Estimated by a model fitted to DFT

zinc-blende GaAs [No. 216], Ca<sub>Ga</sub>–Ti<sub>Ga</sub> complex by estimated DFT-HSE06 → association energy (energy cost of separating the pair) for (Ca<sub>Ga</sub>–Ti<sub>Ga</sub>)<sup>0</sup> from Ca<sub>Ga</sub><sup>-1</sup> + Ti<sub>Ga</sub><sup>+1</sup> 0.4 eV
alpha-Al2O3 [R-3c], C on Al's site next to interstitial N by estimated DFT-HSE06 → association energy (energy cost of separating the pair) for neutral pair from neutral constituents 4.45 eV
Si<sub>3</sub>N<sub>4</sub> [No. 176], C<sub>i</sub> migration, β-phase, q = +2 by surrogate DFT-HSE06 → migration barrier 1.03 eV
InGaZnO<sub>4</sub> [No. 10], Ba<sub>In</sub>–Hf<sub>Ga</sub> complex, ordered arrangement of the alloy atoms by ML-DFT-HSE06 (remark: shallow levels aren't counted) → donor level (0/+1) above E<sub>v</sub> 0.5 eV
cassiterite (SnO<sub>2</sub>), Ca<sub>Sn</sub>–Ta<sub>Sn</sub> complex by ML-DFT-HSE06 (remark: shallow levels aren't counted) → donor level (0/+1) above E<sub>v</sub> 0.46 eV
wurtzite AlN [P63mc], Sn on Al's site next to interstitial O by estimated DFT-HSE06 → association energy (energy cost of separating the pair) for (Sn<sub>Al</sub>–O<sub>i</sub>)<sup>-1</sup> from Sn<sub>Al</sub><sup>+1</sup> + O<sub>i</sub><sup>-2</sup> 1.43 eV
monoclinic HfO2 [P21/c], Y on Hf's site next to a vacancy of Hf by surrogate DFT-HSE06 (remark: shallow levels aren't counted) → transition level (-5/-3) above E<sub>v</sub> 2.42 eV
3C-SiC [No. 216], Ba<sub>Si</sub>–Te<sub>Si</sub> complex by estimated DFT-HSE06 → association energy (energy cost of separating the pair) for (Ba<sub>Si</sub>–Te<sub>Si</sub>)<sup>0</sup> from Ba<sub>Si</sub><sup>-2</sup> + Te<sub>Si</sub><sup>+2</sup> 1.5 eV
α-GaN, Cu<sub>i</sub>–Ga<sub>i</sub> complex by ML-DFT-HSE06 (remark: shallow levels aren't counted) → transition level (0/+2) above E<sub>v</sub> 2.7 eV
BeO [No. 186], S<sub>i</sub> migration, wurtzite, q = +2 by ML-DFT-r2SCAN → migration barrier 1.78 eV
argutite (GeO<sub>2</sub>), In<sub>Ge</sub>–Si<sub>O</sub> complex by surrogate DFT-HSE06 → association energy (energy cost of separating the pair) for neutral pair from neutral constituents 2.46 eV
β-Ga<sub>2</sub>O<sub>3</sub>, B<sub>Ga</sub>–Li<sub>Ga</sub> complex by ML-DFT-HSE06 → association energy (energy cost of separating the pair) for (B<sub>Ga</sub>–Li<sub>Ga</sub>)<sup>-1</sup> from B<sub>Ga</sub><sup>0</sup> + Li<sub>Ga</sub><sup>-1</sup> 0.51 eV
α-quartz SiO2 [P3221], C on O's site next to Ca on Si's site by surrogate DFT-HSE06 → association energy (energy cost of separating the pair) for (C<sub>O</sub>–Ca<sub>Si</sub>)<sup>+2</sup> from C<sub>O</sub><sup>+2</sup> + Ca<sub>Si</sub><sup>0</sup> 7.65 eV
ZrO2 [P42/nmc], Co migration by the interstitial mechanism, tetragonal, charge +2 by ML-estimated DFT-r2SCAN → migration barrier 2.36 eV
rutile (TiO<sub>2</sub>), C<sub>i</sub>–H<sub>i</sub> complex by ML-DFT-HSE06 (remark: shallow levels aren't counted) → acceptor level (-1/0) above E<sub>v</sub> 3.19 eV
Si<sub>2</sub>N<sub>2</sub>O [No. 36], Al<sub>Si</sub>–Te<sub>N</sub> complex by ML-DFT-HSE06 → association energy (energy cost of separating the pair) for (Al<sub>Si</sub>–Te<sub>N</sub>)<sup>+3</sup> from Al<sub>Si</sub><sup>+1</sup> + Te<sub>N</sub><sup>+2</sup> 2.04 eV